Approximate values: calculated results with some random noise added.

For reference, the approximate HSE pair binding energy (neutral pair from neutral constituents, isolated defects minus complex) for Ga on Zn's site next to Li on Zn's site in wurtzite ZnO (P63mc) (remark: a level of Li_Zn(0) may be missing; Li_Zn probably holds its hole too weakly here) is about 2.91 eV.
For the ($\mathrm{Ta_{Mo}}$–$\mathrm{O_{S}}$) defect complex in molybdenite (MoS$_{2}$) (P6$_{3}$/mmc, No. 194), the pair binding energy (neutral pair from neutral constituents, isolated defects minus complex) at the approximate HSE level of theory is -0.01 eV.
Q: What is the approximate HSE pair binding energy (neutral pair from neutral constituents, isolated defects minus complex) for the ($\mathrm{Va_{S}}$–$\mathrm{Cl_{S}}$) defect complex in 2H-WS$_{2}$? A: 1.21 eV.
Our approximate HSE estimate of the pair binding energy (neutral pair from neutral constituents, isolated defects minus complex) for the ($\mathrm{Mg_{Si}}$–$\mathrm{Mg_{Si}}$) defect complex in 4H-SiC (remark: Mg_Si–Mg_Si can rearrange into a lower defect) is 0.32 eV.
For reference, the approximate HSE pair binding energy (neutral pair from neutral constituents, isolated defects minus complex) for the ($\mathrm{Zr_{Hf}}$–$\mathrm{Si_{Hf}}$) defect complex in polar orthorhombic HfO$_{2}$ (Pca2$_{1}$, No. 29) is about 0.44 eV.
[approximate HSE] The pair binding energy (neutral pair from neutral constituents, isolated defects minus complex) for As on Si's site next to Sn on Ge's site in zinc-blende SiGe (F-43m, an ordered alloy) (remark: As_Si–Sn_Ge(+1) can rearrange into a lower defect; Sn_Ge(0) can rearrange into a lower defect) is about -0.06 eV.
Q: What is the approximate HSE pair binding energy (neutral pair from neutral constituents, isolated defects minus complex) for the ($\mathrm{Va_{O}}$–$\mathrm{Si_{Sc}}$) defect complex in cubic Sc$_{2}$O$_{3}$ (Ia$\bar{3}$, No. 206)? A: about 0.98 eV.
Approximate HSE | the ($\mathrm{Ti_{Hf}}$–$\mathrm{N_{O}}$) defect complex in ferroelectric orthorhombic HfO$_{2}$ | pair binding energy (neutral pair from neutral constituents, isolated defects minus complex) | about 0.14 eV
Our approximate HSE estimate of the pair binding energy (neutral pair from neutral constituents, isolated defects minus complex) for the ($\mathrm{Ga_{Sb}}$–$\mathrm{Ga_{Sb}}$) defect complex in GaSb (gallium antimonide) (remark: Ga_Sb(0) may not be converged) is 0.07 eV.
Approximate HSE puts the pair binding energy (neutral pair from neutral constituents, isolated defects minus complex) for As on Ge's site next to N on O's site in rutile GeO2 (P42/mnm) at 2.20 eV.
The value we adopt for the approximate HSE pair binding energy (neutral pair from neutral constituents, isolated defects minus complex) of the ($\mathrm{La_{Zr}}$–$\mathrm{La_{Hf}}$) defect complex in HfZrO$_{4}$ (hafnium zirconium oxide) (Pc, No. 7, compositionally ordered alloy) is about 0.99 eV.
Question: For the ($\mathrm{Si_{Hf}}$–$\mathrm{Mg_{Hf}}$) defect complex in ferroelectric orthorhombic HfO$_{2}$ (remark: the host may rearrange around Mg_Hf–Si_Hf(0); the host may rearrange around Mg_Hf(0)), what is the pair binding energy (neutral pair from neutral constituents, isolated defects minus complex) in approximate HSE? Answer: 1.54 eV.
For the ($\mathrm{Hf_{In}}$–$\mathrm{Ga_{In}}$) defect complex in bixbyite In$_{2}$O$_{3}$, approximate HSE gives the pair binding energy (neutral pair from neutral constituents, isolated defects minus complex) as -0.33 eV.
In the case of the ($\mathrm{Si_{Zn}}$–$\mathrm{Ag_{Zn}}$) defect complex in ZnO (zinc oxide), the pair binding energy (neutral pair from neutral constituents, isolated defects minus complex) from approximate HSE is about 3.3 eV.
